# Approximate values from a learned model for materials that may not exist

Co4Sb3 (P2/c, No. 13)
functional: ML-r²SCAN+rVV10
position of the lowest plasmon resonance: 18 eV